{"compound": "Ag2BaGeS4(100) deposited on SrZrN2(10-14)", "method": "ML-r²SCAN+rVV10 with HSE06 band edges", "valence-band offset (Ag2BaGeS4 minus SrZrN2) [eV]": -0.5}
{"compound": "Fd-3m C(100) on R-3m CdCN2(11-20), fit 3", "method": "ML-r²SCAN+rVV10 with HSE06 band edges", "valence-band offset (C minus CdCN2) [eV]": 0.6}
{"compound": "RbTmO2(10-14) deposited on monoclinic Al2O3(100)", "method": "ML-r²SCAN+rVV10 with HSE06 band edges", "remark": "4f levels left out", "valence-band offset (RbTmO2 minus Al2O3) [eV]": 0.8}
{"compound": "SnSe(010) (Cmcm) deposited on BaZrO3(100)", "method": "ML-r²SCAN+rVV10 with HSE06 band edges", "valence-band offset (SnSe minus BaZrO3) [eV]": 2.6}
{"compound": "Pbcn MgTe2O5(110) on Pn-3m SiC2N4(111)", "method": "ML-r²SCAN+rVV10 with HSE06 band edges", "valence-band offset (MgTe2O5 minus SiC2N4) [eV]": 0.7}
{"compound": "Fm-3m NaCl(100) on P4/nmm LaOF(001)", "method": "ML-r²SCAN+rVV10 with HSE06 band edges", "valence-band offset (NaCl minus LaOF) [eV]": -1.3}
{"compound": "Bi2O2Te(103) deposited on InP(100)", "method": "ML-r²SCAN+rVV10 with HSE06 band edges", "valence-band offset (Bi2O2Te minus InP) [eV]": 0.3}
{"compound": "R-3m NaTlO2(10-14) on F-43m CdTe(100), fit 2", "method": "ML-r²SCAN+rVV10 with HSE06 band edges", "valence-band offset (NaTlO2 minus CdTe) [eV]": -1.7}
{"compound": "ZrSiO4(110) deposited on LiF(100)", "method": "ML-r²SCAN+rVV10 with HSE06 band edges", "valence-band offset (ZrSiO4 minus LiF) [eV]": 1.6}
{"compound": "PbSe(110) deposited on Bi2Se3(0001)", "method": "ML-r²SCAN+rVV10 with HSE06 band edges", "valence-band offset (PbSe minus Bi2Se3) [eV]": 1.0}
{"compound": "CdCN2(01-12) deposited on Sc2O2S(0001)", "method": "ML-r²SCAN+rVV10 with HSE06 band edges", "valence-band offset (CdCN2 minus Sc2O2S) [eV]": -0.1}
{"compound": "monoclinic ZrO2(110) deposited on SrZnO2(001)", "method": "ML-r²SCAN+rVV10 with HSE06 band edges", "valence-band offset (ZrO2 minus SrZnO2) [eV]": -0.5}
{"compound": "Pnnm RuSb2(010) on P-31m Li2ZrF6(10-10)", "method": "ML-r²SCAN+rVV10 with HSE06 band edges", "valence-band offset (RuSb2 minus Li2ZrF6) [eV]": 5.1}
{"compound": "Cs2SnCl6(100) deposited on BaWO4(001)", "method": "ML-r²SCAN+rVV10 with HSE06 band edges", "valence-band offset (Cs2SnCl6 minus BaWO4) [eV]": 0.6}
{"compound": "PbS(100) deposited on CuBSe2(110)", "method": "ML-r²SCAN+rVV10 with HSE06 band edges", "valence-band offset (PbS minus CuBSe2) [eV]": 0.7}
{"compound": "CsH(110) deposited on Cu2GeSe3(010)", "method": "ML-r²SCAN+rVV10 with HSE06 band edges", "valence-band offset (CsH minus Cu2GeSe3) [eV]": -0.8}
{"compound": "CaMoO4(101) deposited on KBr(100), coincidence cell 2", "method": "ML-r²SCAN+rVV10 with HSE06 band edges", "valence-band offset (CaMoO4 minus KBr) [eV]": -0.7}
{"compound": "cubic GaN(100) deposited on AgNbO3(100) (Amm2)", "method": "ML-r²SCAN+rVV10 with HSE06 band edges", "valence-band offset (GaN minus AgNbO3) [eV]": 0.6}
{"compound": "AgI(100) deposited on PbZrO3(011)", "method": "ML-r²SCAN+rVV10 with HSE06 band edges", "valence-band offset (AgI minus PbZrO3) [eV]": 1.0}
{"compound": "I4/mmm SnF4(001) on Pm-3m LaAlO3(100), fit 3", "method": "ML-r²SCAN+rVV10 with HSE06 band edges", "valence-band offset (SnF4 minus LaAlO3) [eV]": -3.9}
{"compound": "Sr2ZnN2(001) deposited on CuGaO2(01-12), coincidence cell 2", "method": "ML-r²SCAN+rVV10 with HSE06 band edges", "valence-band offset (Sr2ZnN2 minus CuGaO2) [eV]": 1.1}
{"compound": "GdAlO3(001) deposited on GaP(111)A, coincidence cell 3", "method": "ML-r²SCAN+rVV10 with HSE06 band edges", "remark": "4f levels left out", "valence-band offset (GdAlO3 minus GaP) [eV]": -3.2}
{"compound": "Ba2SnO4(001) deposited on NaHoS2(10-14)", "method": "ML-r²SCAN+rVV10 with HSE06 band edges", "remark": "4f levels left out", "valence-band offset (Ba2SnO4 minus NaHoS2) [eV]": -1.7}
{"compound": "ZnSe(111)A deposited on LaSF(001)", "method": "ML-r²SCAN+rVV10 with HSE06 band edges", "valence-band offset (ZnSe minus LaSF) [eV]": 1.5}